Surrogate-model predictions

4H-silicon carbide, chlorine–selenium complex (Cl_{i}–Se_{C}) / ML-estimated HSE06 / Eb ((Se_{C}–Cl_{i})⁺ from Se_{C}²⁺ + Cl_{i}⁻, positive means attraction): 1.13 eV
monoclinic hafnium oxide, rhenium–aluminum complex (Re_{Hf}–Al_{Hf}) / surrogate HSE06 / Eb ((Al_{Hf}–Re_{Hf})⁺ from Al_{Hf}⁻ + Re_{Hf}²⁺, positive means attraction): 0.71 eV